A fitted model's guesses (not first-principles results).

rhombohedral In₄GeS₈ (space group R3m, rhombohedral) by ML-r2SCAN+rVV10 → bulk modulus 57 GPa
β-In0.5Ga1.5O3/β-In0.25Ga1.75O3 on β-AlGaO3(−201) by an ML model of a dielectric-dependent hybrid with spin–orbit coupling (remark: this method failed a lab check) → hole barrier from the first layer into the second 0.2 eV
Ni₂₉Sb₃₅Se₃₆ glass by ML-r2SCAN+rVV10 (remark: a learned potential made the glass) → density 6.0 g/cm³
monoclinic LaTaOF₆ (space group P2₁, monoclinic) by ML-DFT (r2SCAN) → static dielectric constant 9
rhombohedral Ba₃Cr(BO₃)₃ (space group R3̄, rhombohedral) by ML-r2SCAN+U → bulk modulus 93 GPa
In(101) bonded to LiNbO₃(112̄0) (lithium niobate structure) by ML-r2SCAN+rVV10 with HSE06 band edges → electron barrier 0.6 eV
cubic Sr₆SnO₈(111) surface (space group Fm3̄m, cubic) by ML-DFT (r2SCAN) → surface energy 1.2 J/m²
monoclinic NdScW₂O₉(010) surface (space group C2/c, monoclinic), from the bulk band edges by ML-hybrid DFT (HSE06) (remark: 4f levels left out) → ionization energy 8.6 eV
hexagonal PtTe (space group P6₃/mmc, hexagonal) by ML-DFT (r2SCAN) → mean linear thermal expansion at 300 K 13 ppm/K
SrGeO₃–NaTaO₃ heterointerface grown on NaNbO₃(001) by an ML model of a dielectric-dependent hybrid with spin–orbit coupling (remark: this method failed a lab check) → hole barrier from the first layer into the second 0.5 eV
Hf14AlBi2Sb6 (space group P3m1), Bi migration by the interstitial mechanism, charge: 2, path: the easiest by ML-r2SCAN+rVV10 on a learned potential's paths → migration barrier 1.0 eV
Ga₀.₉₃Sc₀.₀₇O₁.₁₁N₀.₂₆ glass by ML-DFT (r2SCAN) (remark: a learned potential made the glass) → estimated gap with tail states 2.6 eV
Ti10Si6N (space group P-31m) by ML-DFT (r2SCAN) → formation energy -1.0 eV per atom
rhombohedral BaTiO₃(112̄0)/SrSiO₃(101̄) by ML-r2SCAN+rVV10 with HSE06 band edges → valence offset (film less substrate) 1.0 eV
AlSb₀.₄₃₇₅As₀.₅₆₂₅–In₀.₁₂₅Al₀.₈₇₅As₀.₅₆₂₅Sb₀.₄₃₇₅ heterointerface grown on GaAs(001) by ML-HSE06 with spin–orbit coupling (remark: this method failed a lab check) → hole barrier from the first layer into the second -0.1 eV
CrFe4Pd (space group F-43m), neutral Cr vacancy, Cr-rich by ML-DFT (r2SCAN) → formation energy 1.9 eV
NaIn4Ag3Te8 (space group R-3) by ML-DFT (r2SCAN) → shear modulus 15 GPa
rhombohedral MgNiO₂ (space group R3̄m, rhombohedral) by ML-r2SCAN, quasi-harmonic to first order → mean linear thermal expansion at 300 K by r2SCAN 10 10⁻⁶/K
Hf₃₁Sn₂₀Se₃₂Te₁₇ glass by ML-DFT (r2SCAN) (remark: a learned potential made the glass) → static dielectric constant 24
61Y₂O₃–21P₂O₅–18K₂O glass (mol%) by ML-r2SCAN+rVV10 (remark: a learned potential made the glass) → density 4.3 g/cm³
hexagonal KY₃Se₄ (space group P6₃/mmc, hexagonal) by ML-DFT (PBEsol) → shear modulus 29 GPa
64.9SiO₂–22.3Ta₂O₅–12.8Al₂O₃ glass (mol%) by ML-DFT (r2SCAN) (remark: a learned potential made the glass) → estimated gap with tail states 3.8 eV
BaCuSi2P3 (space group P21/m), (10-2) surface, from the bulk band edges by ML-DFT (r2SCAN) → ionization energy 4.0 eV
SrSnO₃–CaZrO₃ heterointerface grown on PbHfO₃(001) by an ML model of a dielectric-dependent hybrid with spin–orbit coupling (remark: this method failed a lab check) → hole barrier from the first layer into the second -0.2 eV